Rough figures, taken from calculations and perturbed at random

At the approximate HSE level, N on O's site next to N on O's site in alpha-Al2O3 [R-3c] (remark: the host may rearrange around N_O–N_O(+3)) shows a transition level above valence band (+3/+2) of 0.91 eV.
At the approximate HSE level, a defect pair of an Al dopant on a Zr site and a Ta dopant on a Hf site in ordered Hf0.5Zr0.5O2 [Pc, #7] (chemically ordered alloy) shows a transition level above valence band (-1/-2) of 4.47 eV.
At the approximate HSE level, a defect pair of a Ti dopant on a Hf site and an Y dopant on a Hf site in monoclinic HfO2 [P21/c, #14] (remark: the host may rearrange around Ti_Hf–Y_Hf(+1)) shows a transition level above valence band (+1/0) of 0.35 eV.